| Formula | Symmetry | Method | Hole eff. mass (c direction) [m_e] |
|---|---|---|---|
| Sb<sub>2</sub>VBr<sub>4</sub>F<sub>2</sub> | C2/m | ML-r2SCAN+U+rVV10 | 8.8 |
| Rb<sub>2</sub>InGaTe<sub>4</sub> (rubidium indium gallium telluride) | I-42m | ML-r2SCAN+rVV10 | 1.14 |
| ZnGd<sub>2</sub>F<sub>8</sub> (zinc gadolinium fluoride) | C2/m | ML-r2SCAN+U | 4.7 |
| Mn<sub>3</sub>AsN | Pnma | ML-r2SCAN meta-GGA | 1.76 |